Predictions of a model fitted to DFT for materials that may not exist.

C13H24OS2 in P2_1; ML-r2SCAN+rVV10; conduction-band effective mass 5.5 m_0
Mo5S16 in P1, carriers: electrons; ML-HSE06 with spin-orbit coupling where it matters, over all directions; conduction-band effective mass 1.83 m_0
Fr2NiP2 in Cmcm; ML-r2SCAN+rVV10; conduction-band effective mass 0.73 m_0
Cs4Cd3Cu2I3Br9 in P31m; ML-r2SCAN+rVV10; conduction-band effective mass 0.34 m_0
LaLiO3Pb in Pnma; ML-r²SCAN; conduction-band effective mass 1.00 m_0
KCuAg2Se2 in C2/m; ML-r2SCAN+rVV10; conduction-band effective mass 0.40 m_0
H6RuZn2 in Cmce; ML-r²SCAN; conduction-band effective mass 0.64 m_0
Ca3Mg3N4 in P-3; ML-r²SCAN; conduction-band effective mass 0.29 m_0